Machine-learning estimates, not calculations

- monoclinic HfO2 (P21/c), substitutional P on the Hf sublattice beside Al at a Hf site: ML-predicted HSE06 binding energy for Al_Hf(-1) + P_Hf(+1) → Al_Hf–P_Hf(0) 0.78 eV
- rock-salt MgO, As on the O site paired with a O vacancy in the -1 charge state: ML-estimated r2SCAN activation energy for migration 4.71 eV
- beta-Si3N4, nearest-neighbour pair of one Be atom in place of a host Si atom and K at an interstitial site: ML-HSE06 (remark: shallow levels aren't counted) transition level above valence band (+1/0) 0.21 eV
- beta-Ga2O3 (C2/m), complex of arsenic on the gallium site and a vacant oxygen site: ML-estimated HSE06 (remark: shallow levels aren't counted) thermodynamic charge transition level (+2/0) from the valence band 2.95 eV